Estimates, from a fitted model

For each compound: ML-estimated energy gap [eV]; ML-estimated thermal conductivity λ [W/(m K)]
MnSiC2: 1.27 31.2
Ba6SiGa2Se11: 2.40 0.67
rhodium(III) bromide: 1.50 1.96
Cd0.96Zn0.04S (P63mc): 2.46 8.2
Cd2Ba2MgTe5: 1.86 0.55
CsSn0.59Ge0.41Br3: 1.93 0.436
SrV2Sb2O11: 2.28 2.80
NdMnSeO: 1.50 2.90
Tl2S0.2Te0.8 (R3): 0.40 0.352
BiOBr0.9I0.1: 2.29 0.88
NdB2BrO4: 5.36 3.11
KPb2I5: 2.43 0.363
Zn0.9Cd0.1S: 3.39 6.6
NaSnO3 (P-1): 3.54 6.4
ZnCoMo3O8: 1.40 4.30
SiNiCu2Se4: 1.26 2.00
O2Ni: 0.96 61
Zn0.99Cd0.01Te: 2.26 9.4
Rb2Ga2Sb2O7: 3.91 1.55
Hg3PS4Te: 2.05 0.498
Ca3As0.05P0.95Br3 (Pm-3m): 3.08 2.03
FeC2(ON)2: 3.38 3.97
Cu0.98K0.02O (Fm-3m): 1.30 6.4
Ca0.92SrCd0.08P2O7: 6.88 1.56
Ag1.99Ba6Sn5.01S16: 2.05 0.64
PrOS: 2.44 3.14
Ba(MgN)2: 2.32 4.45
Ba2Tl2HfSe5: 1.55 0.465
RuSbS: 0.95 10.4
RuSe1.8O0.2: 0.89 6.9
CsGdCd0.94Hg0.06Se3: 2.71 0.74
RbYb(WO4)2: 4.26 3.00